CaRuB14 in Imma was studied in ML-r2SCAN, where its electron mass parallel to the c-axis equals 0.52 m_e. Within ML-r2SCAN+rVV10, C10H10CoI in Cmcm is found to have an electron mass parallel to the c-axis of 2.03 m_e. NH4CsF2 in P1 was studied in ML-r2SCAN, where its electron mass parallel to the c-axis equals 0.51 m_e. LiAgS in P4/nmm was studied in ML-r2SCAN+rVV10, where its electron mass parallel to the c-axis equals 0.29 m_e. Within ML-r2SCAN+U, K2HfTe3O12 in R-3m is found to have an electron mass parallel to the c-axis of 0.43 m_e. InIrSe in Pmn21 was studied in ML-r2SCAN, where its electron mass parallel to the c-axis equals 0.48 m_e. YMnAlO5 in Pbam was studied in ML-r2SCAN+U, where its electron mass parallel to the c-axis equals 2.10 m_e. Bi2ZnMnO6 in P4mm was studied in ML-r2SCAN+U, where its electron mass parallel to the c-axis equals 0.90 m_e.